About these data: all values are estimated by a machine-learned model of the named method and are neither calculated nor measured. Some random noise has been added.

With the estimated HSE functional, the complex binding energy (positive if bound) for neutral defects for B on Si's site next to interstitial Al in zinc-blende SiGe (F-43m, an ordered alloy) works out to about 1.59 eV.
For Sn-terminated Zr₂SnC(0001) coated with Na(110), with F impurities at 1.1e15 cm⁻² at the boundary (remark: this method has passed no lab check, and failed one on pairs that react), estimated r²SCAN+rVV10 gives the interfacial work of separation as about 1.8 J/m².
For one W atom in an interstitial position at an interface site in the ErAs (rock salt)/Si(001) stack (remark: an idealized interface), the segregation energy (energy change on moving the dopant from inside the semiconductor to its most stable interface site) at the estimated r²SCAN level of theory is -2.3 eV.
We report the estimated r²SCAN relaxed work of separation for Ta₃N₅(011) coated with Ag(111), with an amount of Al equivalent to 0.87 ML at the boundary (remark: not checked against measurements) as 1.7 J/m².
